Ti (Im-3m), dilute Ir solute / ML-DFT-r2SCAN / dissolution energy from the elemental solute: -2.08 eV
palladium (P6₃/mmc, No. 194), dilute Ru solute / ML-DFT-r2SCAN / dissolution energy from the elemental solute: 0.39 eV